Machine-learning estimates, not calculations

Crystal & Functional & Remark & Work of separation [J/m²] \\
\hline
double perovskite Ca$_3$WO$_6$ (010)/cubic Li$_2$S (110) interface & ML-r2SCAN+rVV10 & - & 1.25 \\
P4/mmm NbIr(101) on Fmmm Rb2P3(001) & ML-r2SCAN+rVV10 & this method failed a lab check: work of separation & 0.52 \\
cementite-type Cr$_3$C (001)/hexagonal SrPd$_5$ (10$\bar{1}$0) interface & ML-r2SCAN+rVV10 & - & 4.98 \\
CsCl-type NdHg (110)/cubic Mg$_2$Ge (110) interface & ML-r2SCAN+rVV10 & this method failed a lab check: work of separation & 1.58 \\
Co(0001) on YSi(010) (CrB structure) & ML-r2SCAN+rVV10 & this method has passed no lab check, and failed one on pairs that react & 2.71 \\
tetragonal Nb$_4$N$_5$ (001)/cubic ZrN (100) interface & ML-r2SCAN+rVV10 & - & 2.81 \\
rhombohedral NaYS$_2$ (0001)/emplectite BiCuS$_2$ (100) interface & ML-r2SCAN+rVV10 & - & 0.7 \\
α-W (110)/orthorhombic SrNbO$_3$ (010) interface & ML-r2SCAN+rVV10 & - & 2.79 \\
α-Th (100)/α-Ta (100) interface & ML-r2SCAN+rVV10 & - & 3.14 \\
cubic TiPtGe (100)/orthorhombic Sr$_3$As$_4$ (110) interface & ML-r2SCAN+rVV10 & - & 1.84 \\
B$_{27}$-TiB (101)/γ′-Cu$_3$Al (100) interface & ML-r2SCAN+rVV10 & - & 3.49 \\
P-6m2 WC(10-10) on R-3m KLaTe2(10-11) & ML-r2SCAN+rVV10 & this method failed a lab check: work of separation & 0.46 \\
Fm-3m InTe(100) on P6/mmm LaGa2(0001) & ML-r2SCAN+rVV10 & - & 1.99 \\
film of Sr (001) on BaO (001) & ML-r2SCAN+rVV10 & this method failed a lab check: a work of adhesion's change between two substrates & 0.57 \\
hexagonal MoN (11$\bar{2}$0)/cubic Pd$_3$Sn (111) interface & ML-r2SCAN+rVV10 & - & 2.72 \\
Fm-3m YSe(100) on Cmcm ZrSi(001) & ML-r2SCAN+rVV10 & - & 1.27 \\
trigonal Pd$_3$P$_2$S$_8$ (0001)/rhombohedral KErS$_2$ (0001) interface & ML-r2SCAN+rVV10 & - & 0.32 \\
film of Mg (0001) on WO$_3$ (001) & ML-r2SCAN+rVV10 & this method failed a lab check: a work of adhesion's change between two substrates & 1.91 \\
tetragonal Cr$_5$B$_3$ (101)/MAX-phase Ti$_2$AlN (0001) interface & ML-r2SCAN+rVV10 & - & 5.62 \\
cubic ScAl$_3$ (110)/rhombohedral RbPrSe$_2$ (10$\bar{1}$1) interface & ML-r2SCAN+rVV10 & this method failed a lab check: work of separation & 0.68 \\
P-3m1 Ni2In3(01-11) on Fm-3m GdSb(100) & ML-r2SCAN+rVV10 & - & 1.5 \\
orthorhombic BaI$_2$ (001)/orthorhombic CsS (010) interface & ML-r2SCAN+rVV10 & - & 0.48 \\
orthorhombic YFeO$_3$ (001)/cubic SrTiO$_3$ (110) interface & ML-r2SCAN+rVV10 & - & 3.06 \\
cubic RuGe (100)/cubic SiC$_2$N$_4$ (100) interface & ML-r2SCAN+rVV10 & - & 1.15 \\
tetragonal Hf$_3$Si$_2$ (110)/ZrSi2-type HfGe$_2$ (010) interface & ML-r2SCAN+rVV10 & - & 4.03 \\
tetragonal SrGa$_4$ (101)/cubic CsH (100) interface & ML-r2SCAN+rVV10 & this method failed a lab check: work of separation & 0.81 \\
cubic ZrRh$_3$ (110)/rhombohedral Ni$_3$S$_2$ (10$\bar{1}$1) interface & ML-r2SCAN+rVV10 & - & 2.88 \\
cubic Mo$_3$Ga (110)/antifluorite Ir$_2$P (110) interface & ML-r2SCAN+rVV10 & - & 4.75 \\
hexagonal BaAg$_5$ (0001)/antiperovskite Ti$_3$InN (111) interface & ML-r2SCAN+rVV10 & - & 2.52 \\
orthorhombic FeAl$_6$ (111)/B2 YAg (100) interface & ML-r2SCAN+rVV10 & - & 2.59 \\
D03 LaMg$_3$ (110)/orthorhombic Ge$_2$ON$_2$ (110) interface & ML-r2SCAN+rVV10 & this method failed a lab check: work of separation & 2.85 \\
orthorhombic TiSi (001)/orthorhombic BaZnOS (110) interface & ML-r2SCAN+rVV10 & this method failed a lab check: work of separation & 2.26 \\